ML estimates for real and hypothetical materials (not calculations)

Sc3Mn2FeBi4O14 in No. 111 | ML-r2SCAN+U | formation enthalpy -2.28 eV per atom